{"compound": "cubic Ba8 Lu3 O24 Sc1 Ta4", "space_group": "Pm3̄m, cubic", "system": "neutral Vac_O, O-rich limit", "method": "ML-r²SCAN", "defect formation energy [eV]": 6.82}
{"compound": "Sn/ZnSe on ZnTe(001)", "method": "ML-HSE06 + SOC", "remark": "this method failed a lab check", "electron barrier from the first layer into the second [eV]": 0.11}
{"compound": "LaIrAl4Si2", "space_group": "P4/mmm", "system": "(102) surface", "method": "an ML model of the study of adsorption in HSE06+D4 (starting from r2SCAN+rVV10's structures)", "adsorption energy of S by HSE06+D4 [eV]": -1.88}
{"compound": "In₀.₅₆₂₅Al₀.₀₆₂₅Ga₀.₃₇₅As–In₀.₃₁₂₅Ga₀.₆₈₇₅P₀.₈₇₅Sb₀.₁₂₅ heterointerface, coherently strained to (001)-oriented GaAs", "method": "ML-HSE06 + SOC", "remark": "this method failed a lab check", "electron barrier from the first layer into the second [eV]": 0.58}
{"compound": "amorphous Sb–Te–Se (20 at.% Sb, 55 at.% Te and 25 at.% Se)", "method": "ML-r2SCAN with HSE06's shift", "remark": "a learned potential made the glass; this method failed a lab check", "estimated Tauc gap [eV]": 0.64}
{"compound": "β-Al₀.₇₅In₀.₂₅GaO₃–β-AlGaO₃ heterointerface, coherently strained to (2̄01)-oriented β-Lu₀.₂₅Sc₀.₅Ga₁.₂₅O₃", "method": "an ML model of a dielectric-dependent hybrid + SOC", "remark": "this method failed a lab check", "hole barrier from the first layer into the second [eV]": 0.21}
{"compound": "tetragonal Cs2 I6 Se1 Te1", "space_group": "I4/mmm, tetragonal", "method": "ML-r2SCAN+rVV10", "hole mass [m_e]": 0.55}
{"compound": "cubic PuC (plutonium monocarbide)", "space_group": "Fm3̄m, cubic", "system": "(1 0 0) slab", "method": "an ML model of the study of adsorption in HSE06+D4 (starting from r2SCAN's structures)", "adsorption energy of H by HSE06+D4 [eV]": -0.90}
{"compound": "Rb3IrF6", "space_group": "C2/m", "method": "ML-r²SCAN", "mean electron mass [electron masses]": 3.1}
{"compound": "hexagonal Hf1 Ti3(101̄3)", "space_group": "P6₃/mmc, hexagonal", "method": "ML-r2SCAN+rVV10", "surface energy [J/m²]": 2.31}
{"compound": "monoclinic Al2 Ba1 P2(0 0 1)", "space_group": "P2₁/c, monoclinic", "method": "ML-r²SCAN", "ionization potential [eV]": 3.69}
{"compound": "amorphous Sn41As13S26Se20", "method": "ML-r2SCAN+D3", "remark": "a learned potential made the glass", "formation energy [eV/atom]": -0.21}
{"compound": "amorphous Ga–P–Se (86 at.% Ga, 8 at.% P and 6 at.% Se)", "method": "ML-r2SCAN+rVV10", "remark": "a learned potential made the glass", "Young's modulus [GPa]": 74}
{"compound": "triclinic Ni1 Ra2 Se7 Sr1 Te1", "space_group": "P1̄, triclinic", "method": "ML-r2SCAN and r2SCAN+rVV10", "static permittivity": 18.1}
{"compound": "monoclinic As4 Co3 Mn1", "space_group": "P2/m, monoclinic", "method": "ML-r²SCAN", "resistivity at 300 K [μΩ cm]": 24.9}
{"compound": "tetragonal Ni2 Pt1 Rh1", "space_group": "P4/mmm, tetragonal", "method": "ML-r²SCAN", "plasma frequency [eV]": 6.46}